Machine-learning estimates, not calculations

{"formula": "beta-Si3N4", "case": "Mg_Si-K_i complex", "xc": "ML-HSE06", "binding energy (positive if they attract) (Fermi level at the conduction band's bottom) [eV]": -0.21}
{"formula": "4H-SiC", "case": "O on C's site next to Zr on Si's site", "xc": "ML-predicted HSE06", "stabilization energy of the pair in O_C(+2) + Zr_Si(0) → O_C–Zr_Si(+2) [eV]": 1.06}
{"formula": "bixbyite In2O3", "case": "P on O's site next to W on In's site", "xc": "ML-estimated HSE06", "binding energy of the neutral pair [eV]": 2.52}
{"formula": "wurtzite GaN", "case": "substitutional Sn on the Ga sublattice next to interstitial Cu", "xc": "ML-estimated HSE06", "binding energy (positive if they attract) (Sn_Ga(+1) + Cu_i(-1) → Sn_Ga–Cu_i(0)) [eV]": 0.83}
{"formula": "HfO2", "sg": "Pca21", "case": "complex of a single F interstitial and Ca on the Hf sublattice at nearest-neighbour separation", "xc": "surrogate HSE06", "binding energy of the pair in charge state -1 [eV]": 1.68}
{"formula": "monoclinic ZrO2", "case": "Mo on Zr's site next to Re on Zr's site", "xc": "ML-estimated HSE06", "pair binding energy at total charge -3 [eV]": 0.07}
{"formula": "diamond cubic Si", "sg": "Fd-3m", "case": "first-neighbour pair formed by one Na atom in an interstitial position and Be at an interstitial site", "xc": "surrogate HSE06", "binding energy of the +1 complex [eV]": 0.41}
{"formula": "α-quartz GeO2", "case": "S-on-O substitution and a single Cl atom replacing O side by side", "xc": "ML-predicted HSE06", "binding energy at E_F = the conduction band's bottom [eV]": 0.28}
{"formula": "α-Al2O3", "case": "Zr at a site normally held by Al and interstitial Cl side by side", "xc": "estimated HSE06", "binding energy (positive if they attract) (Zr_Al(0) + Cl_i(-1) → Zr_Al–Cl_i(-1)) [eV]": 1.1}
{"formula": "InGaZnO4", "sg": "P2/m", "case": "Ba on the In sublattice immediately neighbouring Al occupying one Ga site, an ordered alloy", "xc": "surrogate HSE06", "binding energy of the pair in charge state -1 [eV]": 0.06}
{"formula": "2H-AlN", "case": "Y in place of one Al atom paired with a Li_i interstitial", "xc": "estimated HSE06", "binding energy (positive if they attract) (Y_Al(0) + Li_i(+1) → Y_Al–Li_i(+1)) [eV]": 0.22}
{"formula": "wurtzite ZnO", "case": "nearest-neighbour pair of the Se_O substitutional defect and a single Na interstitial", "xc": "ML-estimated HSE06", "binding energy in the neutral charge state [eV]": 0.17}
{"formula": "A-type La2O3", "case": "hafnium on the lanthanum site next to sulfur on the oxygen site", "xc": "ML-estimated HSE06", "binding energy (positive if they attract) (Hf_La(+1) + S_O(+4) → Hf_La–S_O(+5)) [eV]": 0.54}
{"formula": "α-quartz SiO2", "case": "Zr_Si-Be_i complex", "xc": "ML-predicted HSE06", "binding energy of the neutral pair [eV]": 0.65}
{"formula": "cubic BN", "case": "P_N-Re_B pair", "xc": "ML-estimated HSE06", "binding energy (positive if they attract) (Fermi level at the valence band's top) [eV]": -0.17}
{"formula": "rutile TiO2", "sg": "P42/mnm", "case": "complex of an O vacancy and a C interstitial", "xc": "surrogate HSE06", "pair binding energy at total charge 0 [eV]": 1.09}
{"formula": "HfSiO4", "sg": "I41/amd", "case": "In substituting for Hf adjacent to one C atom in place of a host O atom", "xc": "estimated HSE06", "binding energy for C_O(0) + In_Hf(-1) → C_O–In_Hf(-1) [eV]": 0.31}
{"formula": "β-Ga2O3", "case": "Ti on Ga's site next to W on Ga's site", "xc": "ML-HSE06", "binding energy associated with Ti_Ga(+1) + W_Ga(+3) → Ti_Ga–W_Ga(+4) [eV]": -0.96}
{"formula": "diamond-cubic Ge", "sg": "Fd-3m", "case": "Zn_Ge substitutional defect and N at an interstitial site on neighbouring sites", "xc": "surrogate HSE06", "fixed-charge binding energy (q = -1) [eV]": 1.08}